Ti4VIn3 [P4/mmm] was studied in ML-DFT (r2SCAN), where its Pugh's ratio B/G equals 2.05.